# Machine-learning estimates for real and hypothetical materials (not first-principles results)

formula, symmetry, theory, remark, result
V2Se bilayer, -, ML-r²SCAN+rVV10, this method failed a lab check, work of adhesion 0.489 J m⁻²
Bi2Pd2Sr, P4/nmm, ML-DFT-HSE06, -, estimated band-gap energy 0.00 eV